The following values are all machine-learning estimates of the named functional's results, rather than calculations or measurements. Some random noise has been added.

Using ML-estimated HSE, we find that the binding energy for neutral pair from neutral constituents (positive if bound) for a pair made of an interstitial sulfur atom and an interstitial ruthenium atom (S_i–Ru_i) in bixbyite indium oxide (Ia-3, No. 206) is 1.65 eV.
The ML-estimated r²SCAN result for the dopant segregation energy (best interface site relative to the semiconductor interior, negative if the interface is preferred) of one copper atom in an interstitial position at the interface of Zr$_{0.6}$Tm$_{0.4}$O$_{1.54}$N$_{0.17}$ on Si (100) (remark: an idealized interface; a learned potential made the glass) is -1.9 eV.
The ML-estimated HSE functional places the pair binding energy (energy released on pairing) for neutral defects for the Si–Te complex (Si_{O}–Te_{O}) in cubic O3Sc2 (Ia-3) at about 0.53 eV.
Next is Ca (001) deposited over a sheet density of 3.2e14 sulfur atoms per cm² on Hf-ended HfB$_{2}$ (0001) (remark: not checked against measurements), where ML-estimated r²SCAN puts the relaxed separation energy per unit area at 2.13 J/m^2.
The ML-estimated r²SCAN number for the bulk-to-interface segregation energy of a substitutional sulfur atom at the VN (rock salt)/Si (110) interface (remark: an idealized interface) is about -1.9 eV.
We report the ML-estimated HSE binding energy of the complex for neutral defects (> 0 is attractive) for a Ni_{Si}-Sc_{i} pair in zinc-blende GeSi (No. 216, ordered mixed crystal) as 2.1 eV.
[ML-estimated r²SCAN] The relaxed interfacial work of separation for the interface between Rh (111) and VN (001) containing 10.9 atoms/nm² of sulfur (remark: not checked against measurements) is 0.5 J/m^2.
Modelling a single magnesium atom replacing Si placed at the HfNi$_{2}$Si$_{2}$ (relaxed from COD 1539240)-on-Si (111) interface (remark: an idealized interface) with ML-estimated r²SCAN, one finds that the segregation energy (minimum dopant energy over interface sites minus its energy within the semiconductor) is about -2.66 eV.
ML-estimated r²SCAN puts the best-site segregation energy (interface minus semiconductor interior) for a substitutional sulfur atom at the interface of SiGe (100) with an overlayer of Lu (remark: an idealized interface) at -4.5 eV.
Modelling phosphorus on the Ge sublattice at the interface of Ge (110) with an overlayer of YIn (relaxed from COD 1539397) (remark: an idealized interface) with ML-estimated r²SCAN, one finds that the dopant segregation energy is -1.61 eV.
The ML-estimated r²SCAN+rVV10 data give the relaxed film-substrate work of separation for Sr-ended SrVO$_{3}$ (001) covered first with oxygen at an areal density of 9.1 nm^-2 and then with Au (111) (remark: this method has passed no lab check, and failed one on pairs that react) as about 1.3 J/m^2.
The ML-estimated HSE data give the pairing energy for neutral defects (energy cost of separating the pair) for a sulfur–fluorine defect pair (S_Si–F_Si) in zinc-blende Si0.5Ge0.5 (chemically ordered alloy) as about 1.2 eV.
Note that the ML-estimated r²SCAN+rVV10 work of adhesion (energy per area to part the interface into relaxed surfaces, leaving the impurity where the energy is lower) for Zr-ended ZrB$_{2}$ (0001) coated with CuAu (101), with sulfur impurities at 6.4e14 cm⁻² at the boundary (remark: this method has passed no lab check, and failed one on pairs that react) is 1.0 J/m^2.
The predicted association energy (energy cost of separating the pair) for neutral defects for C on S's site next to interstitial Ni in zinc-blende ZnS (F-43m), using ML-estimated HSE, is 4.27 eV.
If you need the interfacial work of separation for the CuPd (110)-on-PtCoO$_{2}$ (01-12) interface carrying 9.7e14 atoms/cm² of boron (remark: not checked against measurements), ML-estimated r²SCAN gives 2.60 J/m^2.
